ML-r2SCAN+rVV10 gives SbWO3 (C2/c) a predicted band gap of 0.00 eV.
ML-HSE06 + SOC gives CdTe/CdTe<sub>0.875</sub>Se<sub>0.125</sub>, (110) orientation, at the in-plane lattice constant of CdTe (remark: this method failed a lab check) an electron barrier from the first layer into the second of -0.19 eV.
ML-r2SCAN, quasi-harmonic to first order predicts that hexagonal Al<sub>3</sub>TiN<sub>4</sub> (P6<sub>3</sub>/mmc, no. 194) has a mean linear thermal expansion at 300 K by r2SCAN of 6.8 10⁻⁶/K.
ML-r2SCAN+rVV10 predicts that the interface between Mo(110) and andalusite-type Al<sub>2</sub>SiO<sub>5</sub>(101) (remark: this method failed a lab check) has a work of separation of 1.29 J/m².
ML-DFT (r2SCAN) gives monoclinic Ag<sub>3</sub>P<sub>7</sub> (P2/m, no. 10) (at a temperature of 300 K) an isotopically pure lattice thermal conductivity of 1.17 W/(m K).
ML-r2SCAN+U predicts that Sr2MnWO6 (I4/m) has a mean electron mass of 2.16 m_e.
ML-r2SCAN+rVV10 with HSE06 band edges predicts that a Co<sub>2</sub>MnAl(100)/Ca<sub>2</sub>ZnN<sub>2</sub>(001) stack (remark: this method failed a lab check) has an electron barrier of 0.69 eV.
ML-r2SCAN+U+rVV10 gives tetragonal K<sub>2</sub>NaCoBr<sub>6</sub> (I4/m, no. 87) an energy of formation of -1.28 eV/atom.